1. Mg8C3N in R-3m: ML-r²SCAN+rVV10 predicted band gap E$_g$ 0.00 eV
2. monoclinic Ca$_2$Au$_2$ZnIn$_3$ in Cm: ML-DFT-r2SCAN predicted band gap E$_g$ 0.00 eV
3. orthorhombic V$_4$NiAs$_3$ in Pnma: ML-DFT-r2SCAN predicted band gap E$_g$ 0.00 eV
4. C4H6AgN3 in I-42d: ML-r²SCAN+rVV10 predicted band gap E$_g$ 3.33 eV